F-43m AgI(111)B on P63mc ZnO(0001)B, fit 3 by ML-r2SCAN+rVV10 with HSE06 band edges → valence offset (film less substrate) 0.7 eV
HfMn2Sn2GeO12 (#102) by ML-r2SCAN+U → bulk modulus 227 GPa
Cu2SiSe3 (#9) by ML-GW (G0W0@r2SCAN) → estimated band gap 1.0 eV
Ba2LuMnGaSe5S (#4), T = 300 K by ML-DFT (r2SCAN) → isotopically pure lattice thermal conductivity 1.0 W/(m K)
VMo2Si (Ama2) by ML-DFT (r2SCAN) → shear modulus 145 GPa
Al2Sn(BO3)2F2 (#141), point defect Si(B) by ML-hybrid DFT (HSE06) (remark: further charges may be stable) → transition level above valence band (+1/0) 2.5 eV
CaLaTiAl3O9 (Cmm2), (100) surface by ML-RPBE → adsorption energy of OH by RPBE 0.7 eV
Y2ZnMnO6 (#14) by ML-DFT (r2SCAN) → hole mass 2.5 m_e
trigonal AgScSe2(10-12) deposited on cubic TiC(100) by ML-r2SCAN+rVV10 (remark: this method failed a lab check) → work of separation 1.0 J/m²
cubic Ge(111) covered by NaCl-type LiI(111) by ML-r2SCAN+rVV10 with HSE06 band edges → valence offset (film less substrate) -2.0 eV
CrWF6 (R-3), (10-11) surface, from the bulk band edges by ML-r2SCAN+U → ionization potential 6.4 eV
a-Mg0.6Zr0.4O1.4/SiGe3 stack by ML-r2SCAN with hybrid band edges (remark: a learned potential made the glass; this method failed a lab check) → electron barrier 2.3 eV
Cs4Ce3YS8 (#166), (0001) facet, from the bulk band edges by ML-hybrid DFT (HSE06) → ionization potential 2.3 eV
BaGeSe3 (#14), (100) facet by ML-r2SCAN+rVV10 → ionization potential 5.3 eV
TiAl(101) on Sn-ended SrSnO3(010) (orthorhombic perovskite structure) by ML-r2SCAN+rVV10 (remark: this method failed a lab check) → work of separation 3.3 J/m²
non-crystalline Ge26S44Sb16Te14 by ML-r2SCAN+rVV10 (remark: a learned potential made the glass) → formation energy -0.2 eV/atom
Ti4Nb8In3N6 (#71) by ML-DFT (r2SCAN) → energy of formation -1.0 eV per atom
AgMgPS4 (#33) by ML-DFT (r2SCAN) → energy of formation -0.7 eV per atom
BaAu3Ga (#129) by ML-DFT (r2SCAN) → bulk modulus 72 GPa
SrZrN2 (P4/nmm) by ML-DFT (r2SCAN) → static permittivity 27
Sc6PdSi2 (#3) by ML-DFT (r2SCAN) → shear modulus 41 GPa
Ge4Te9 (Pca21), (010) surface by ML-r2SCAN+rVV10 → ionization potential 5.1 eV
cubic YB6(110) deposited on tetragonal InPS4(100) by ML-r2SCAN+rVV10 (remark: this method failed a lab check) → work of separation 1.1 J/m²
YSe2Si (#141), point defect V(Y)^×, under yttrium-rich conditions by ML-DFT (r2SCAN) → defect formation energy 3.1 eV